Estimates, from a fitted model

compound | ML-estimated enthalpy of formation [eV atom⁻¹]
KSe (potassium selenide): -1.1
MnCl4: -1.0
SrFe$_{12}$C$_2$O$_{21}$: -1.8
MgP$_2$O$_6$: -2.7
W2CF8 [Pbca]: -2.2
RbS$_4$Br [Pnma, no. 62]: -0.57
La2In3: -0.63
intermetallic LuFe$_3$: -0.14
intermetallic Sn$_2$Pd$_3$: -0.63
CoI$_3$ (cobalt iodide) [C2/m, no. 12]: -0.27
Mn$_2$Al$_2$O$_7$ (manganese aluminum oxide): -2.5
OsSi$_3$ (osmium silicide): -0.18
EuBr$_4$ (europium bromide): -1.6
Er5P3: -1.4
K2SmYF8: -4.0
Ag$_2$WO$_3$ (silver tungsten oxide): -1.2
MnRu$_2$O$_4$ (manganese ruthenium oxide): -1.4
YRu2: -0.26
intermetallic Ho$_5$Ir$_2$: -0.71
Rb$_5$Sc$_2$Tl$_3$Se$_3$S$_4$: -1.3
MgH8Br2O4: -1.3
LiCuF$_3$ (lithium copper fluoride): -2.4
K2Ti3O7: -3.1
Rb$_2$TlCl$_5$ (rubidium thallium chloride): -1.6
Tl2Ag2MoWS6: -0.50
Sn$_2$Te$_4$BiAg: -0.24
TbSCl [Pnma, no. 62]: -2.5
SbBr$_5$ [C2/c, no. 15]: -0.48
KClS$_4$: -0.61
GeCl2: -0.9
HoZr2: -0.07
intermetallic Co$_{0.64}$Sn$_{0.36}$: -0.04